Surrogate-model predictions

- orthorhombic Si2N2O, Al atom occupying a Si site next to Se in place of one O atom: ML-HSE06 (remark: shallow levels aren't counted) (+3/+1) level measured from the valence band maximum 0.46 eV
- bixbyite In2O3 (Ia-3), Re on In's site next to Zr on In's site: estimated HSE06 (remark: shallow levels aren't counted) transition level above valence band (+4/+3) 1.58 eV